Task: estimate the ML-DFT (r2SCAN) result for BiZr2Sc (No. 82).
Answer: cohesive energy 4.77 eV/atom